Rough figures, taken from calculations and perturbed at random

* Al2O3 (C2/m), N migration by the vacancy mechanism, θ-phase, on O's site, paired with a vacancy of O, charge -1: approximate r2SCAN (remark: At the highest saddle the closed shell isn't the lowest electronic state) long-range migration barrier (along [0 1 0]) 4.91 eV
* La2O3 (P-3m1), Mo migration by the interstitial mechanism, hexagonal, charge +6: approximate r2SCAN migration energy (within the (0 0 1) plane) 1.21 eV
* LaAlO3 (R-3c), In(i) in the +1 charge state, rhombohedral: approximate r2SCAN (remark: r2SCAN's barrier changed by -0.31 eV from the smaller supercell to the larger, so it may not be converged in the cell's size) energy barrier for diffusion (excluding formation) (within the (0 0 1) plane) 0.38 eV
* Si3N4, Be interstitial [+2], β-phase: approximate r2SCAN migration enthalpy (along [0 0 1]) 0.86 eV
* W (Im-3m), mobile interstitial He, bcc: approximate r2SCAN migration barrier (in all three dimensions) 0.27 eV
* LiTaO3, Au on interstitial sites carrying total charge +3, rhombohedral: approximate r2SCAN migration energy (in all three dimensions) 1.24 eV
* CaF2 (Fm-3m), +2 state of interstitially diffusing Hf, fluorite-type, unpaired electrons: 2: approximate r2SCAN long-range migration barrier (in all three dimensions) 2.5 eV
* YOF, -3 state of Ga_Y with a neighbouring V_Y, rhombohedral: approximate r2SCAN long-range migration barrier (within the (0 0 1) plane) 2.48 eV
* MoS2 (P63/mmc), interstitial Al with charge +1, bulk 2H: approximate HSE06 migration enthalpy (within the (0 0 1) plane) 1.74 eV
* Cu2O (Pn-3m), Sn migration by the interstitial mechanism, cuprite, charge 0: approximate r2SCAN (remark: The lowest form's or the saddle's largest moves, in the smaller cell and then in HSE06, add up to over 0.8 Å, so HSE06's value is less sure) migration barrier (in all three dimensions) 0.53 eV
* TaN, W_Ta–V_Ta pair, WC-type: approximate r2SCAN migration enthalpy (along [0 0 1]) 3.55 eV
* ZrSiO4, C on interstitial sites carrying total charge +4, zircon-type: approximate r2SCAN migration barrier (along [0 0 1]) 2.36 eV
* germanium, substitutional N on the Ge sublattice diffusing with a Ge vacancy [-2], unpaired electrons: 1: approximate r2SCAN (remark: The search reached its limit of time before it had tried every likely hop, so a lower path is likelier than usual; r2SCAN's barrier changed by +0.30 eV from the smaller supercell to the larger, so it may not be converged in the cell's size; At the lowest form or the saddle a carrier is only weakly bound, and spreads over much of the supercell) long-range migration barrier (in all three dimensions) 2.24 eV
* ZnO (P63mc), Mo interstitial [+4], wurtzite, unpaired electrons: 2: approximate r2SCAN (remark: In r2SCAN a form with the displaced host atom further from the guest, or the host further rearranged, lies up to 0.8 eV below the lowest compact form) kinetic barrier to long-range diffusion (within the (0 0 1) plane) 1.09 eV
* In2O3 (Ia-3), vacancy-mediated Hf diffusion, bixbyite, on In's site, paired with a vacancy of In, charge -2: approximate HSE06 rate-limiting migration barrier (in all three dimensions) 3.14 eV
* Sc2O3 (Ia-3), Ga migration by the interstitial mechanism, bixbyite, charge +1: approximate HSE06 long-range migration barrier (in all three dimensions) 1.52 eV